# Output of a DFT surrogate (not simulated directly)

Calculations on monoclinic ScFeCl6 (space group C2, no. 5) with ML-r2SCAN+rVV10 yield a hole density-of-states effective mass of 4.6 m_e. With ML-r2SCAN, we obtain for rhombohedral Na4LaPu3S8 (space group R-3m, no. 166) a hole density-of-states effective mass of 8.7 m_e. Calculations on rhombohedral InSiPS (space group R3m, no. 160) with ML-r2SCAN+rVV10 yield a hole density-of-states effective mass of 1.24 m_e. With ML-r2SCAN+rVV10, we obtain for orthorhombic LiAlSeS (space group Pmm2, no. 25) a hole density-of-states effective mass of 1.94 m_e. Calculations on monoclinic FeNbVO6 (space group P21/m, no. 11) with ML-r2SCAN+U yield a hole density-of-states effective mass of 13.3 m_e. Calculations on rhombohedral K3Lu2Cl9 (space group R-3c, no. 167) with ML-r2SCAN+rVV10 yield a hole density-of-states effective mass of 3.50 m_e. Calculations on triclinic C19H17ClO2 (space group P-1, no. 2) with ML-r2SCAN+rVV10 yield a hole density-of-states effective mass of 9.1 m_e. Calculations on HgI (space group I4/mmm) with ML-r2SCAN+rVV10 yield a hole density-of-states effective mass of 2.11 m_e. Calculations on monoclinic Sr2SnAsP (space group P21/m, no. 11) with ML-r2SCAN+rVV10 yield a hole density-of-states effective mass of 1.37 m_e. Calculations on orthorhombic ZnRu2Te5 (space group Imm2, no. 44) with ML-r2SCAN+rVV10 yield a hole density-of-states effective mass of 1.45 m_e. Calculations on Rb2AgCl5 (space group I4mm) with ML-r2SCAN+U+rVV10 yield a hole density-of-states effective mass of 4.9 m_e. Calculations on monoclinic Pr3RhTe4 (space group Cc, no. 9) with ML-r2SCAN+rVV10 yield a hole density-of-states effective mass of 2.18 m_e. With ML-r2SCAN+rVV10, we obtain for triclinic LiNTe (space group P1, no. 1) a hole density-of-states effective mass of 2.02 m_e. Calculations on rhombohedral Cs2BaP2O6 (space group R-3m, no. 166) with ML-r2SCAN yield a hole density-of-states effective mass of 2.83 m_e. Calculations on rhombohedral Ac2ZrP2N6 (space group R-3m, no. 166) with ML-r2SCAN yield a hole density-of-states effective mass of 0.97 m_e. Calculations on α-lead tetragermanate with ML-r2SCAN yield a hole density-of-states effective mass of 11.1 m_e. Calculations on monoclinic Ni2FeF6 (space group P21/c, no. 14) with ML-r2SCAN+U yield a hole density-of-states effective mass of 27.3 m_e. With ML-r2SCAN, we obtain for trigonal BaAgAlF6 (space group P-31c, no. 163) a hole density-of-states effective mass of 30.5 m_e. Calculations on orthorhombic Ca5FeN4H2 (space group Amm2, no. 38) with ML-r2SCAN yield a hole density-of-states effective mass of 5.6 m_e. Calculations on triclinic Ba3Mg2Si2Sb4 (space group P1, no. 1) with ML-r2SCAN yield a hole density-of-states effective mass of 1.12 m_e. With ML-r2SCAN, we obtain for cubic Sr6ZrO8 (space group Fm-3m, no. 225) a hole density-of-states effective mass of 9.9 m_e. Calculations on cubic Cs2LiPmF6 (space group Fm-3m, no. 225) with ML-r2SCAN yield a hole density-of-states effective mass of 21.6 m_e. With ML-r2SCAN+rVV10, we obtain for C6H2Li2N2S4 (space group Pnma) a hole density-of-states effective mass of 5.9 m_e. Calculations on Mn(VO4)(OH) (space group P-1) with ML-r2SCAN+U yield a hole density-of-states effective mass of 3.80 m_e. With ML-r2SCAN, we obtain for tetragonal Li2HgGeSe4 (space group P-42m, no. 111) a hole density-of-states effective mass of 1.85 m_e. Calculations on SrBiO3 (space group R-3) with ML-r2SCAN yield a hole density-of-states effective mass of 3.09 m_e. Calculations on tetragonal Ba3In2O5F2 (space group I4/mmm, no. 139) with ML-r2SCAN yield a hole density-of-states effective mass of 2.72 m_e. Calculations on RbSbBrF3 (space group P-1) with ML-r2SCAN yield a hole density-of-states effective mass of 6.8 m_e. With ML-r2SCAN+U+rVV10, we obtain for trigonal NaTlPuBr6 (space group P-31c, no. 163) a hole density-of-states effective mass of 1.07 m_e. With ML-r2SCAN, we obtain for rhombohedral Y2KBiO6 (space group R3, no. 146) a hole density-of-states effective mass of 17.0 m_e. Calculations on RbScP2Se7 (space group C2) with ML-r2SCAN+rVV10 yield a hole density-of-states effective mass of 2.42 m_e. Calculations on rhombohedral Li2SrMgCl6 (space group R3m, no. 160) with ML-r2SCAN+rVV10 yield a hole density-of-states effective mass of 6.0 m_e.